Estimates from a network trained on simulations (not simulated directly).

An arsenic-on-oxygen substitution in C₁₆H₁₂Tl₂O₆ [P2₁/c] was studied in ML-r²SCAN+rVV10 with HSE06 band edges (remark: further charges may be stable), where its acceptor level (-1/0) above E_v equals 2.30 eV.

the Pd(S) alloy at 600 K was studied in ML-DFT (r2SCAN), where its free energy of solute segregation to grain boundaries equals -1.08 eV.